formula	space group	case	functional	remark	result
WFe2Ir	P4/mmm	(221) surface	ML-r²SCAN	-	surface energy 2.78 J/m2
amorphous Co55C30La15 oxide	-	-	ML-r2SCAN+rVV10	a learned potential made the glass	Young's modulus 73 GPa
a-Ga48Ge12As30Se10 (at.%)	-	-	an ML model of a learned potential	-	density 4.82 g/cm³
amorphous Ge37As17Te25Se21	-	-	ML-r2SCAN+rVV10	a learned potential made the glass	formation energy 0.00 eV/atom
amorphous Hf47Ga42W11 oxide	-	-	ML-r2SCAN+rVV10	a learned potential made the glass	density 7.34 g/cm³
junction between GaP0.625Sb0.375 and MgS, (001) orientation, at the in-plane lattice constant of Ge	-	-	ML-HSE06+SOC	this method failed a lab check	electron barrier from the first layer into the second 0.25 eV
hexagonal Ga2Se3 (digallium triselenide)	P61	selenium on the gallium site	ML-r2SCAN with HSE06 band edges	further charges may be stable	transition level above valence band (+1/0) 0.54 eV
hexagonal Zn4In2IrPd5Pt4	P-6m2	-	ML-r²SCAN	-	shear modulus 52 GPa
C14H10O6V	C2/m	-	ML-r2SCAN+rVV10	-	predicted band gap 1.64 eV
rhombohedral Li8PbO6 (octalithium plumbate)	R-3	-	ML-HSE06	-	predicted band gap 4.04 eV
monoclinic Zn3Se2S	Cc	vacant sulfur site, growth conditions most conducive to defect formation	ML-r2SCAN+rVV10 with HSE06 band edges	further charges may be stable	formation energy with Fermi level in mid gap 2.03 eV
GdLa2O2C	P-4	(001) surface	ML-r2SCAN+rVV10	-	work function 2.63 eV
junction between LaAl0.5Sc0.5O3 and SrHf0.75Ti0.25O3, (001) orientation, at the in-plane lattice constant of BiScO3	-	-	an ML model of a dielectric-dependent hybrid+SOC	this method failed a lab check	electron barrier from the first layer into the second -1.62 eV
monoclinic Li3LaBi2Se6	C2/m	-	ML-r²SCAN	-	mean electron mass 0.53 m_e
cubic In3TaTe4	I-43m	-	ML-r²SCAN	-	shear modulus 6.0 GPa
CaHfScRuPt	I4/mmm	-	ML-r²SCAN	-	plasma frequency 3.87 eV
orthorhombic CsSbSe3(010) slab	Immm	-	ML-r²SCAN	-	adsorption energy of OH by r2SCAN 1.00 eV
tetragonal LaSnBiSb3Se2	P4mm	-	ML-r2SCAN+rVV10	-	plasma frequency 4.70 eV
hexagonal Zr4N3S	P63/mmc	neutral vacant nitrogen site, N-rich chemical potentials	ML-r²SCAN	-	defect formation energy 3.36 eV
interface between YPd3 and ZnO(000-1)	-	-	ML-r2SCAN with HSE06 band edges	this method failed a lab check	electron barrier 0.00 eV
orthorhombic LaB	Cmcm	-	ML-r²SCAN	-	phonon-limited resistivity at 300 K 41.8 μΩ cm
a-Ge34Te28Se38 (at.%)	-	-	ML-r2SCAN with HSE06's shift	a learned potential made the glass; this method failed a lab check	predicted Tauc gap 0.89 eV
cubic MgIrP	P213	-	ML-r²SCAN	-	shear modulus 42.1 GPa
a-Si0.78Ti0.22O1.02N0.65	-	-	ML-r²SCAN	a learned potential made the glass	formation energy -2.13 eV/atom